Estimates, from a fitted model

# ML-estimated atomic volume [Å³]; ML-estimated Debye temperature [K]; ML-estimated volume modulus [GPa]
Lu2S2Se2O13, 14.1, 276, 40.4
MoNa3PS3, 22, 253, 26.0
InAs2H18C6Cl3, 12.2, 218, 9.3
CuK3C3N3O4, 16.8, 258, 21.6
Re2As3, 16.4, 376, 178
Ag2AlHo, 19.3, 210, 88
W3Zn2Rb2O12, 16.5, 256, 40.8
Pb0.05Ba0.95I2, 43, 135, 20.2
Ba2Cd2O2TeSe, 26, 197, 49.9
Cu4Sc, 13.5, 344, 121
Mg0.6Co0.4F2, 11.3, 548, 98
Cr2Mg3Ge3O12 (Ia-3d, #230), 10.4, 626, 163
FeH5O6N2Cl2 (P2_1/c, #14), 12.2, 274, 19.3
GaCaK2F7, 15.2, 359, 48.3
Cu2TeO3F2 (Pnma, #62), 12.8, 315, 60
In2YC2, 16.7, 379, 108
Si2Te19Mo15, 25, 169, 40.1
Cu2SbH4TiS3N, 14.7, 285, 35.3
C11H4F4S2, 12.1, 233, 9.6
Nb3Eu9P2O26, 12.7, 408, 142
Ti0.97N0.03Rh, 14.7, 342, 192
CuH5Cl3N2O3, 13.2, 243, 15.4
Ba2Eu3Zn2Cu2O12, 13.1, 352, 124
IrCuBa3O6, 15.7, 295, 99
Bi7RhBr12, 33, 124, 19.8
CdSrAg2Se2F2, 19.5, 218, 56
PdLi2Se2O8, 13.6, 288, 27.4
MnAs3H4S5.4O0.6N, 17.5, 232, 22.5
Hf5Co4Si14, 14.6, 471, 152
NbScTm2O7 (Fd-3m, #227), 12.4, 476, 158
Co3Al2Ge3Se12, 23, 235, 40.1
P2S3, 23, 226, 13.7